Machine-learning estimates, not calculations

alpha-quartz SiO2 in P3221, B on Si's site next to Cu on Si's site
functional: ML-estimated HSE06 hybrid DFT
remark: shallow levels aren't counted
acceptor level (0/-) above Ev: 1.59 eV